Rough figures, taken from calculations and perturbed at random

ZnTe, Si_Zn–V_Zn complex in the 0 charge state, zinc-blende; approximate HSE06; activation energy for migration (in all three dimensions) 2.18 eV